KBa3SbTe2 (space group Cc)
functional: ML-r2SCAN+rVV10
shear modulus: 15.6 GPa

interface between VCoSi and 6H-SiC(000-1)
functional: ML-r²SCAN
interface energy: 2.68 J/m²

MgSc2S4 (space group Fd-3m), V on Sc's site, in the growth that favours it most
functional: ML-r2SCAN with HSE06 band edges
remark: further charges may be stable
formation energy with Fermi level in mid gap: 0.58 eV

Au(100)/Rb2CaH4(001) stack
functional: ML-r2SCAN+rVV10 with HSE06 band edges
remark: this method failed a lab check
electron barrier: 1.18 eV

AlFeTa2O8 (space group Cmm2), (100) surface
functional: ML-r²SCAN
ionization potential: 7.41 eV

TiMnRuSn (space group I-4m2)
functional: ML-r²SCAN
bulk modulus: 146 GPa

amorphous In2O3-Ga2O3-GeO2-SnO2 (molar ratio 42.2:14.1:23.4:20.3)
functional: ML-r2SCAN with HSE06's shift
remark: a learned potential made the glass; this method failed a lab check
estimated Tauc gap: 2.42 eV

amorphous Bi54Si46 oxide
functional: ML-r²SCAN
remark: a learned potential made the glass
static dielectric constant: 14.7

amorphous ZnO-B2O3 (molar ratio 88.9:11.1)
functional: ML-r2SCAN+rVV10
remark: a learned potential made the glass
formation energy: -1.78 eV/atom

La3WO6Cl3 (space group P63/m)
functional: ML-HSE
estimated band gap: 4.51 eV

Y3GaO6(110) with a RbO(011) overlayer
functional: ML-r2SCAN+rVV10
remark: this method failed a lab check
work of separation: 0.70 J/m²

(100)-oriented Cr15Fe3Co2 surface (space group Pbca)
functional: ML-r²SCAN
work function: 4.55 eV

MgSiAs2 (space group I-42d), Al replacing Si
functional: ML-r2SCAN with HSE06 band edges
remark: further charges may be stable
transition level above valence band (0/-1): 0.06 eV

Zn2SiO4 (space group Cmc21)
functional: ML-r²SCAN
static dielectric constant: 9.3

amorphous In2O3-Bi2O3-SiO2 (molar ratio 26.7:26:47.3)
functional: ML-r2SCAN+rVV10
remark: a learned potential made the glass
Young's modulus: 69 GPa

BaAg4Zn (space group R3)
functional: ML-r²SCAN
estimated band gap: 0.00 eV